Surrogate-model predictions

compound & functional & remark & interface separation energy [J m⁻²] \\
\hline
palladium (110) (Fm3̄m)/iron(II,III) oxide (110) (Fd3̄m) & ML-estimated r²SCAN+rVV10 & - & 2.4 \\
barium hexafluorogermanate (011̄2) (R3̄m)/aluminum fluoride (011̄2) (R3̄c) & ML-estimated r²SCAN+rVV10 & - & 1.3 \\
titanium (101̄0) (P6₃/mmc)/SrMg (100) (Pm3̄m) & ML-estimated r²SCAN+rVV10 & - & 2.3 \\
bismuth (0001) (R3̄m)/yttrium fluorosulfide (0001) (P6₃/mmc) & ML-estimated r²SCAN+rVV10 & this method failed a lab check: work of separation & 0.3 \\